YCrMoO6 in Pna21; ML-r²SCAN+U; conduction-band effective mass: 2.58 m₀
(001) RuGeF6 surface in P-1, #2, from the bulk band edges; ML-r²SCAN; VBM depth below vacuum: 6.73 eV
In0.375Al0.625N/Cd0.25Zn0.75O on GaN(0001); ML-HSE06 with spin–orbit coupling (remark: this method failed a lab check); band offset CBM(second layer) − CBM(first layer): -0.53 eV
Cr8W7Se6S20 in P3, #143; ML-r²SCAN+rVV10; formation energy from the elements: -0.86 eV atom⁻¹
KNpF6 in R-3; ML-r²SCAN+U; formation energy from the elements: -3.52 eV atom⁻¹
glassy Al₀.₄₆Ti₀.₃Nb₀.₂₄Ox; ML-r²SCAN+rVV10 (remark: a learned potential made the glass); energy of formation: -3.13 eV atom⁻¹
strontium gallate (SrGa2O4) in P21/c, #14, C_O, growth conditions giving the lowest defect formation energy; ML-r²SCAN with HSE06 band edges (remark: further charges may be stable); defect formation energy E^f for a mid-gap Fermi level: 3.09 eV
amorphous Mo65Al35 at 2.341 g/cm³; ML-r²SCAN+rVV10 (remark: a learned potential made the glass); energy of formation: 0.18 eV atom⁻¹